Machine-learning estimates, not calculations

{"formula": "monoclinic hafnium oxide", "sg": "P21/c, No. 14", "case": "La_Hf–Fe_Hf center", "xc": "surrogate HSE06", "association energy (positive means attraction) for neutral pair from neutral constituents [eV]": 0.86}
{"formula": "m-zirconia", "case": "F_i–V_O center", "xc": "ML-estimated HSE06", "remark": "shallow levels aren't counted", "(2+/1+) level relative to the valence band maximum [eV]": 0.55}